Estimated by a model fitted to DFT

Task: estimate the ML-predicted r2SCAN+rVV10 result for tetragonal TiH$_{2}$(101)/orthorhombic Cu$_{3}$Ge(100).
Answer: work of separation 2 J/m²

Q: What does ML-predicted r2SCAN+rVV10 give for L12 Ni$_{3}$Si(110)/trigonal HfS$_{2}$(0001) (remark: this method failed a lab check: work of separation)?
A: The work of separation is 1.7 J/m².

Task: estimate the ML-predicted r2SCAN+rVV10 result for cubic KHgF$_{3}$(110)/tetragonal GeO$_{2}$(110).
Answer: work of separation 1.6 J/m²

Q: What does ML-predicted r2SCAN+rVV10 give for the Sn(100)/MoC(10$\bar{1}$1) (tungsten carbide structure) interface (remark: this method has passed no lab check, and failed one on pairs that react)?
A: The work of separation is 2.5 J/m².

Q: What does ML-predicted r2SCAN+rVV10 give for hexagonal Na$_{3}$P(10$\bar{1}$0)/orthorhombic Ca$_{3}$VN$_{3}$(010)?
A: The work of separation is 0.8 J/m².

Q: What does ML-predicted r2SCAN+rVV10 give for trigonal Sc$_{2}$C(0001)/rhombohedral Ca$_{2}$AsI(0001) (remark: this method failed a lab check: work of separation)?
A: The work of separation is 0.7 J/m².

Q: What does ML-predicted r2SCAN+rVV10 give for NaTl-type LiGa(111)/hexagonal Na$_{3}$As(0001) (remark: this method failed a lab check: work of separation)?
A: The work of separation is 0.7 J/m².

Q: What does ML-predicted r2SCAN+rVV10 give for the CuZn(110)/Na$_{2}$O(110) (antifluorite structure) interface (remark: this method failed a lab check: a work of adhesion's change between two substrates)?
A: The work of separation is 1.4 J/m².

Q: What does ML-predicted r2SCAN+rVV10 give for Pm-3m K3OI(110) on Ima2 Ca2Al2O5(010)?
A: The work of separation is 0.4 J/m².

Q: What does ML-predicted r2SCAN+rVV10 give for CsCl-type SmRh(100)/cubic SrTiO$_{3}$(100) (remark: this method failed a lab check: work of separation)?
A: The work of separation is 2.7 J/m².

Q: What does ML-predicted r2SCAN+rVV10 give for L12 NbIr$_{3}$(111)/hexagonal Nb$_{4}$AlC$_{3}$(0001)?
A: The work of separation is 5.5 J/m².

Q: What does ML-predicted r2SCAN+rVV10 give for the Pb(001)/N-terminated Ta$_{2}$N(11$\bar{2}$1) (ε-Fe2N structure) interface (remark: this method has passed no lab check, and failed one on pairs that react)?
A: The work of separation is 1 J/m².

Q: What does ML-predicted r2SCAN+rVV10 give for L21 Co$_{2}$FeAl(110)/orthorhombic IrSi(010)?
A: The work of separation is 4 J/m².

Q: What does ML-predicted r2SCAN+rVV10 give for orthorhombic Hf$_{3}$AlN(010)/bcc Na(110)?
A: The work of separation is 1.3 J/m².

Q: What does ML-predicted r2SCAN+rVV10 give for monoclinic Ir$_{4}$Si$_{5}$(001)/hexagonal Ba$_{4}$Ta$_{2}$O$_{9}$(0001) (remark: this method failed a lab check: work of separation)?
A: The work of separation is 1.1 J/m².

Q: What does ML-predicted r2SCAN+rVV10 give for P42/nmc ZrO2(100) on Pnnm PtO2(100)?
A: The work of separation is 1.9 J/m².